Surrogate-model predictions for materials that may not exist (not calculations)

Crystal & Space group & Method & Predicted bandgap energy [eV] \\
\hline
Sn$_3$Pd$_4$Sr$_2$ & No. 119 & ML-HSE06 & 0.00 \\